Machine-learning estimates, not calculations

Q: What does estimated HSE give for migration of the Na_Ga–V_Ga pair in GaAs (q=-5)?
A: The migration barrier is 2.15 eV.

Q: What does ML-predicted HSE give for a C–Cl defect pair (C_La–Cl_i) in hexagonal La2O3?
A: The binding energy of the complex ((C_La-Cl_i) (q = -4) from C_La (q = -3) + Cl_i (q = -1), positive = bound) is 1.23 eV.

Q: What does ML-estimated HSE give for a Se–H defect pair (Se_N–H_i) in β-Si3N4 (remark: shallow levels aren't counted)?
A: The transition level (+2/0) above Ev is 2.34 eV.

Task: estimate the surrogate HSE result for a Be–C defect pair (Be_Zn–C_Te) in ZnTe.
Answer: binding energy of the complex ((Be_Zn-C_Te) (q = 0) from Be_Zn (q = 0) + C_Te (q = 0), positive = bound) 0 eV